Estimates for ideal, clean interfaces

When NiSb(0001) on an Al₄C₃(0001) substrate is calculated with surrogate r²SCAN+rVV10 (remark: this method failed a lab check: work of separation), the work of separation is 2.39 J/m². We ran surrogate r²SCAN+rVV10 on Ba(110) on B-ended MgB2(10−14) (aluminium diboride structure) (remark: this method has passed no lab check, and failed one on pairs that react) and found that its work of separation is 1.59 J/m². When Al(111) on Mo-ended MoB2(0001) (rhombohedral MoB2 structure) is calculated with surrogate r²SCAN+rVV10 (remark: this method has passed no lab check, and failed one on pairs that react), the work of separation is 4.06 J/m². When F-43m CuBr(110) on P4/nmm ThOTe(001) is calculated with surrogate r²SCAN+rVV10, the work of separation is 0.21 J/m². We ran surrogate r²SCAN+rVV10 on HfSi(001) on a Ru(101̄0) substrate and found that its work of separation is 4.17 J/m². When I4/mmm In(001) on Cmcm ScGe(010) is calculated with surrogate r²SCAN+rVV10, the work of separation is 1.34 J/m². We ran surrogate r²SCAN+rVV10 on NbAs(001) on a Ni₂Si(001) substrate and found that its work of separation is 4.49 J/m². We ran surrogate r²SCAN+rVV10 on TaIr₃(100) on a Cu₃Au(111) substrate and found that its work of separation is 4.06 J/m². We ran surrogate r²SCAN+rVV10 on PdAs₂(100) on a TiRu(100) substrate and found that its work of separation is 3.51 J/m². We ran surrogate r²SCAN+rVV10 on Sr(111) on Ta2C(0001) (anti-CdI2 structure) (remark: this method has passed no lab check, and failed one on pairs that react) and found that its work of separation is 2.04 J/m². When RuO₂(101) on an Os(101̄0) substrate is calculated with surrogate r²SCAN+rVV10, the work of separation is 3.47 J/m². When the interface between Cu(111) and B-terminated YB₂(0001) is calculated with surrogate r²SCAN+rVV10 (remark: this method has passed no lab check, and failed one on pairs that react), the work of separation is 4.51 J/m². We ran surrogate r²SCAN+rVV10 on BaWO₄(101) on a Ge₂Sb₂Te₅(0001) substrate and found that its work of separation is 0.27 J/m². We ran surrogate r²SCAN+rVV10 on NaBr(110) on a ZnAl₂S₄(110) substrate and found that its work of separation is 0.33 J/m². We ran surrogate r²SCAN+rVV10 on Pm-3n Mo3Ge(100) on Fm-3m GeTe(100) (remark: this method failed a lab check: work of separation) and found that its work of separation is 2.83 J/m². We ran surrogate r²SCAN+rVV10 on ZrSi(010) on a TlCl(110) substrate (remark: this method failed a lab check: work of separation) and found that its work of separation is 0.59 J/m². When body-centered cubic W(110) on an AgGaS₂(110) substrate is calculated with surrogate r²SCAN+rVV10 (remark: this method failed a lab check: work of separation), the work of separation is 2.79 J/m². We ran surrogate r²SCAN+rVV10 on TaB(001) on a KCl(110) substrate (remark: this method failed a lab check: work of separation) and found that its work of separation is 0.78 J/m². We ran surrogate r²SCAN+rVV10 on Nb₂AlC(0001) on a VIr₃(110) substrate and found that its work of separation is 6.34 J/m². When Cr₅B₃(101) on an YRh₂(110) substrate is calculated with surrogate r²SCAN+rVV10, the work of separation is 4.78 J/m². When Pm-3m Cu3Au(110) on Pm-3m PrCd(110) is calculated with surrogate r²SCAN+rVV10, the work of separation is 2.76 J/m². We ran surrogate r²SCAN+rVV10 on ZnPtF₆(011̄2) on a cubic HfO₂(110) substrate and found that its work of separation is 0.9 J/m². When PtO₂(010) on a KO(111) substrate is calculated with surrogate r²SCAN+rVV10, the work of separation is 1.02 J/m². When monoclinic MoO₂(010) on a TaO₂(100) substrate is calculated with surrogate r²SCAN+rVV10, the work of separation is 3.19 J/m². We ran surrogate r²SCAN+rVV10 on Nb₃Pt(110) on a LaNi₂(110) substrate and found that its work of separation is 4.06 J/m². We ran surrogate r²SCAN+rVV10 on ZrMo₂O₈(201̄) on a NaYS₂(0001) substrate and found that its work of separation is 0.51 J/m². When Fm-3m NaBr(100) on Pm-3m KMgH3(100) is calculated with surrogate r²SCAN+rVV10, the work of separation is 0.23 J/m². We ran surrogate r²SCAN+rVV10 on the interface between Zn(0001) and W-terminated W₂B(001) (remark: this method has passed no lab check, and failed one on pairs that react) and found that its work of separation is 3.51 J/m². We ran surrogate r²SCAN+rVV10 on Pm-3m NiAl(111) on Fm-3m Al(100) and found that its work of separation is 3.46 J/m². When TiRe(111) on a TiTc(110) substrate is calculated with surrogate r²SCAN+rVV10, the work of separation is 5.03 J/m². When Nb₅Ge₃(110) on a Hf₃Ge₂(110) substrate is calculated with surrogate r²SCAN+rVV10, the work of separation is 3.96 J/m². We ran surrogate r²SCAN+rVV10 on Ni₃S₂(011̄2) on a SrTiO₃(110) substrate (remark: this method failed a lab check: work of separation) and found that its work of separation is 1.6 J/m².